{"compound": "gold", "system": "germanium dissolved at low concentration", "method": "ML-DFT-r2SCAN", "heat of solution from its element [eV]": 0.65}
{"compound": "CuGe2", "space_group": "Fm-3m", "system": "(110) surface", "method": "ML-RPBE", "adsorption energy of S by RPBE [eV]": -0.43}
{"compound": "Cu4 K1 S4", "space_group": "P3̄m1, #164", "method": "ML-DFT-r2SCAN", "energy of formation [eV/atom]": -0.48}
{"compound": "In2 Ir1 Nb1", "space_group": "Cmcm, #63", "method": "ML-DFT-r2SCAN", "estimated band gap [eV]": 0.00}